Estimates from a network trained on simulations for possibly hypothetical materials (not first-principles results)

With ML-r²SCAN, we obtain for C6H9N15O4 [#2] a G-modulus of 7.4 GPa.